These calculated values have been blurred a little, so none is exact

Compound  Space group  System  Functional  Remark  Result
monoclinic HfO2  P21/c  single C atom replacing O and In substituting for Hf on neighbouring sites  approximate HSE06  the host may rearrange around C_O–In_Hf(+5)  +5/+3 thermodynamic level below the CBM 3.31 eV
litharge-type SnO  -  F on O's site next to Ga on Sn's site  approximate HSE06  -  charge transition level (+2/0) below the conduction band minimum 0.98 eV